In$_{3}$Lu$_{2}$P$_{5}$ [Pm], (011)-oriented surface / ML-r2SCAN+rVV10 / work function: 4.63 eV
Pnnm NiSb2(010) on I4/mmm Ba2ZrS4(001) / ML-r2SCAN+rVV10 with HSE06 band edges (remark: this method failed a lab check) / electron barrier: -0.20 eV
SrCuScSe2S [Cmcm], Co on Sc's site / ML-r2SCAN with HSE06 band edges (remark: further charges may be stable) / transition level above valence band (0/-1): 0.38 eV
Mg4B6O13 [I-43m], temperature: 300 / ML-r2SCAN / mean lattice thermal conductivity with one isotope of each element at 300 K by the Boltzmann equation in r2SCAN: 29.0 W/(m K)
BBa$_{3}$N$_{3}$ [P4/mmm], Ba$_\text{N}$ center, in the growth that favours it most / ML-r2SCAN with HSE06 band edges (remark: further charges may be stable) / formation energy with Fermi level in mid gap: 2.97 eV
amorphous SiO$_{2}$/HfO$_{2}$ gate stack with 75% Ba–25% Cs oxide dipole layer / ML-r2SCAN (remark: a learned potential made the glass; this method failed a lab check; the HfO2 is largely crystalline) / threshold shift: -1.566 V
Fe$_{6}$Ge$_{6}$Rh$_{3}$Sc$_{2}$Sr [P-42m] / ML-r2SCAN / estimated band gap: 0.00 eV
CuHf/a-ZrO$_{2}$ interface / ML-r2SCAN (remark: a learned potential made the glass; this method failed a lab check) / effective work function: 3.74 eV
lutetium oxide (110) on top of copper indium sulfide (110), lattice match 2 / ML-r2SCAN+rVV10 (remark: this method failed a lab check) / work of separation: 1.21 J/m²
glassy B$_{2}$O$_{3}$-La$_{2}$O$_{3}$-Sc$_{2}$O$_{3}$ (15 mol% La$_{2}$O$_{3}$ and 13 mol% Sc$_{2}$O$_{3}$, balance B$_{2}$O$_{3}$) / ML-r2SCAN with HSE06's shift (remark: a learned potential made the glass; this method failed a lab check) / estimated Tauc gap: 6.53 eV
interface between cobalt(0001) and hafnium oxide (001) (baddeleyite type) / ML-r2SCAN+rVV10 (remark: this method failed a lab check) / work of separation: 1.54 J/m²
VRh/F-terminated diamond(110) / ML-r2SCAN with HSE06 band edges (remark: this method failed a lab check) / electron barrier: 0.88 eV
apatite-type Ca$_{5}$FO$_{12}$V$_{3}$, v$_\text{O}$ center / ML-HSE06 (remark: further charges may be stable) / transition level above valence band (+1/0): 4.39 eV
BaMgAsF [P4/nmm], S on F's site / ML-r2SCAN with HSE06 band edges (remark: further charges may be stable) / transition level above valence band (0/-1): 0.53 eV
ZrGa$_{2}$/F-terminated diamond(111) / ML-r2SCAN with HSE06 band edges (remark: this method failed a lab check) / electron barrier: 0.43 eV
crystalline HfZrN$_{2}$/a-HfSiO$_{4}$ interface / ML-r2SCAN (remark: a learned potential made the glass; this method failed a lab check) / effective work function: 4.71 eV
InSbSe3 [C2/m] / ML-r2SCAN+rVV10 (remark: without LO-TO splitting) / highest zone-center phonon frequency: 225 cm-1
In$_{0.0625}$Ga$_{0.9375}$As/Al$_{0.4375}$Ga$_{0.5625}$As$_{0.5625}$Sb$_{0.4375}$ heterostructure, strained to GaAs (001) / ML-HSE06 + SOC (remark: this method failed a lab check) / hole barrier from the first layer into the second: -0.38 eV
TiSb on c-BN(001) / ML-r2SCAN / interface energy: 3.08 J/m²
Fm-3m Pt(111) on Fm-3m Rb2Se(110) / ML-r2SCAN+rVV10 with HSE06 band edges (remark: this method failed a lab check) / electron barrier: 0.71 eV
GeO$_{4}$Si [P-42$_{1}$m], C$_\text{O}$ center / ML-HSE06 (remark: further charges may be stable) / transition level above valence band (0/-1): 2.63 eV
glassy Zr$_{62}$H$_{38}$ / ML-r2SCAN (remark: a learned potential made the glass) / formation energy: -0.41 eV/atom
CuC4N2H4Cl2 [C2/m], N migration by the vacancy mechanism, charge: 1, path: the easiest / ML-HSE06 on a learned potential's paths / migration barrier: 1.05 eV
Ba$_{2}$Ca$_{2}$H$_{5}$KS$_{4}$Sr$_{2}$ [Ccce], (131)-oriented surface / ML-r2SCAN+rVV10 / ionization energy: 4.39 eV
Zn2Ge2As3P [C2] / ML-GW (G₀W₀@r2SCAN) / estimated band gap: 1.37 eV
Bi$_{3}$O$_{6}$Tl [R-3], H$_\text{i}$ center, in the growth that favours it most / ML-r2SCAN with HSE06 band edges (remark: further charges may be stable) / formation energy with Fermi level in mid gap: 0.23 eV
As$_{2}$CaO$_{7}$V [P2$_{1}$/c] / ML-HSE06 / estimated band gap: 3.67 eV
B$_{4}$Hg$_{3}$Ru$_{2}$Ti [P-3m1], (0001)-oriented surface / ML-PBEsol / surface energy: 0.56 J/m2
Mn$_{2}$Ni$_{2}$O$_{9}$Ta$_{2}$ [P2$_{1}$/c] / ML-r2SCAN+U (remark: without LO-TO splitting) / highest zone-center phonon frequency: 811 cm-1
Cd$_{3}$Pb/a-HfO$_{2}$ interface / ML-r2SCAN (remark: a learned potential made the glass) / unrelaxed work of separation: 0.44 J/m²
AcBaMnN$_{4}$ [P2$_{1}$/m] / ML-r2SCAN / mean electron effective mass: 1.75 m_e
potassium tantalate/Ca$_{0.5}$Pb$_{0.5}$Hf$_{0.25}$Ge$_{0.75}$O$_{3}$ heterostructure, strained to SrTiO$_{3}$ (001) / an ML model of a dielectric-dependent hybrid + SOC (remark: this method failed a lab check) / hole barrier from the first layer into the second: -1.29 eV